ML estimates for possibly hypothetical materials

ML-r²SCAN+rVV10 run on Ca₃SbBO₃ (P6₃/mmc), at 300 K finished: isotopically pure lattice thermal conductivity = 3.0 W/(m·K)
an ML model of a dielectric-dependent hybrid with spin–orbit coupling run on Sr₀.₅Pb₀.₅Sn₀.₇₅Ti₀.₂₅O₃/LaScO₃ heterojunction, pseudomorphic on BaSnO₃(001) (remark: this method failed a lab check) finished: band offset VBM(first layer) − VBM(second layer) = 0.6 eV
ML-r2SCAN meta-GGA run on Ag2GeF6 (C2/c) finished: CBM effective mass = 0.5 m_e
ML-r²SCAN+rVV10 with HSE06 band edges run on C2/m TaSb₂(201̄)/C2/c LiTa₃O₈(110) stack (remark: this method failed a lab check) finished: φBn = 0.7 eV
ML-r²SCAN+rVV10 with HSE06 band edges run on Mg₄Al₂Cu₂Te₇S (P1̄), magnesium self-interstitial, in the growth that favours it most (remark: further charges may be stable) finished: defect formation enthalpy with the Fermi energy at midgap = 2.8 eV
ML-HSE06 with spin–orbit coupling run on In₀.₈₇₅Ga₀.₁₂₅As₀.₁₈₇₅P₀.₈₁₂₅/AlSb₀.₇₅P₀.₂₅ heterojunction, pseudomorphic on InP(001) (remark: this method failed a lab check) finished: band offset VBM(first layer) − VBM(second layer) = -0.5 eV
ML-r2SCAN meta-GGA run on Pb₃InTe₂O₉ (P3̄m1) finished: Drude plasma frequency = 2.4 eV
ML-r2SCAN meta-GGA run on PbTa/a-ZrO₂ interface (remark: a learned potential made the glass; this method failed a lab check) finished: eWF = 4.2 eV
ML-r2SCAN meta-GGA run on Cr₃Ir/a-HfSiO₄ interface (remark: a learned potential made the glass) finished: work of separation with slabs frozen at the interface geometry = 1.7 J/m^2
ML-r2SCAN meta-GGA run on (112) LaSbAu₃ surface (I4mm) finished: E_surf = 0.6 J/m^2
ML-r²SCAN+U run on Li₄AlCr₁₆Ga₃O₂₄ (C222) finished: estimated band-gap energy = 1.4 eV
ML-r²SCAN+rVV10 run on monolayer ZrS3 on MoSi2(110) finished: unrelaxed interfacial cleavage energy = 1.5 J/m^2